Machine-learning estimates (not simulated directly)

- V5C4Sb (space group Pmma), (100) surface: ML-DFT-r2SCAN work function 4.6 eV
- La3Au electrode on a-ZrO2: ML-DFT-r2SCAN (remark: a learned potential made the glass; this method failed a lab check) effective work function 3.6 eV
- CdTe(001) with an AuGa2 overlayer: ML-DFT-r2SCAN interface energy 0.5 J/m²
- NaLiSr2Cl6 (space group R3): ML-r2SCAN+rVV10 hole mass 7 m_e
- Li3NbO4(110) with a cubic ZrO2(110) overlayer: ML-r2SCAN+rVV10 (remark: this method failed a lab check) work of separation 1.7 J/m²
- Zn3CdAs2 (space group Ibam): ML-DFT-r2SCAN plasma frequency 1.4 eV
- NiP2 (space group C2/c), temperature: 300: ML-DFT-r2SCAN mean lattice thermal conductivity with one isotope of each element at 300 K by the Boltzmann equation in r2SCAN 49 W/(m K)
- Mn in Al at 550 K: ML-DFT-r2SCAN free energy of segregation to grain boundaries -0.1 eV